crystal & space group & system & functional & remark & result \\
\hline
AgScTe2 & I-42d & Ag migration by the interstitial mechanism, charge: 1, path: the easiest & ML-r²SCAN+rVV10 on a learned potential's paths & - & barrier height for migration 0.1 eV \\
amorphous Si–Y–Al–Mg–O–N (25.8 at.% Si, 5.2 at.% Y, 3.7 at.% Al, 2.2 at.% Mg, 54.9 at.% O and 8.2 at.% N) & - & - & ML-r²SCAN+rVV10 & a learned potential made the glass & formation energy E$_f$ -2.8 eV per atom \\